# A fitted model's guesses (not simulated directly)

When non-crystalline La₂O₃-TiO₂-TeO₂ (36.1 mol% La₂O₃ and 12.2 mol% TeO₂, balance TiO₂) is calculated with an ML model of a learned potential, the density is 5.38 g/cm³. When non-crystalline SiO₂-MgO-Ta₂O₅-SrO (34.3 mol% MgO, 10.5 mol% Ta₂O₅ and 7.7 mol% SrO, balance SiO₂) is calculated with an ML model of a learned potential, the density is 3.94 g/cm³. When amorphous Sb oxynitride with 32% N is calculated with an ML model of a learned potential, the density is 5.08 g/cm³. We ran an ML model of a learned potential on amorphous Si22Sb6Se61Te11 and found that its density is 3.76 g/cm³. When amorphous S90La10 oxide is calculated with an ML model of a learned potential, the density is 3.13 g/cm³. When non-crystalline S₈Sb₃₃Se₂₅Si₁₆Te₁₈ is calculated with an ML model of a learned potential, the density is 4.51 g/cm³. When non-crystalline SiO₂-Al₂O₃-Y₂O₃ (27 mol% Al₂O₃ and 19 mol% Y₂O₃, balance SiO₂) is calculated with an ML model of a learned potential, the density is 3.30 g/cm³. We ran an ML model of a learned potential on non-crystalline Ga₃₀Se₅₉Si₁₁ and found that its density is 4.13 g/cm³. When non-crystalline La₂O₃-SiO₂-SrO-TiO₂ (24.6 mol% SiO₂, 21.7 mol% SrO and 8.7 mol% TiO₂, balance La₂O₃) is calculated with an ML model of a learned potential, the density is 5.29 g/cm³. When non-crystalline Si₀.₄₆Sr₀.₃₄Ti₀.₂OxNy (N/(N+O) = 0.12) is calculated with an ML model of a learned potential, the density is 3.49 g/cm³. When non-crystalline Ge₂Se₈Si₇Te₈₃ is calculated with an ML model of a learned potential, the density is 5.34 g/cm³. We ran an ML model of a learned potential on non-crystalline Si₀.₈Mg₀.₁₁Ta₀.₀₉OxNy (N/(N+O) = 0.39) and found that its density is 3.28 g/cm³. When non-crystalline As₂₈Sb₉Se₃₁Te₃₂ is calculated with an ML model of a learned potential, the density is 5.03 g/cm³. When non-crystalline MgO-SiO₂-SrO (28 mol% SiO₂ and 16 mol% SrO, balance MgO) is calculated with an ML model of a learned potential, the density is 3.18 g/cm³. When non-crystalline Al₂O₃/TiO₂-doped SiO₂ (9.3 mol% Al₂O₃ and 8.7 mol% TiO₂) is calculated with an ML model of a learned potential, the density is 2.27 g/cm³. When non-crystalline Mg₀.₇₄Sr₀.₂₆OxNy (N/(N+O) = 0.32) is calculated with an ML model of a learned potential, the density is 3.46 g/cm³.